# Output of a DFT surrogate for known or invented materials

formula & symmetry & functional & predicted dE_g^dir/d ln V [eV] \\
\hline
Ba3MnSn2O9 & P-3m1 & ML-r²SCAN+U & -8.97 \\
olivine-type Mg$_{2}$SiSe$_{4}$ & - & ML-DFT-r2SCAN & 0.38 \\
Cu2 Hf1 S2 Te1 & C2/m & ML-DFT-r2SCAN & 1.76 \\
Hf1 Mg2 S1 Se3 & Fd$\bar{3}$m & ML-DFT-r2SCAN & 1.19 \\
F4 Fe3 S4 Sb2 & Cmce & ML-r²SCAN+U+rVV10 & 0.90 \\
Al2CrSbO7 & Imma & ML-r²SCAN+U & -3.89 \\
La(HSO2)3 & R3 & ML-DFT-r2SCAN & -0.75 \\
Ag1 Rb1 Te3 Th1 & Cmcm & ML-r²SCAN+rVV10 & 1.09 \\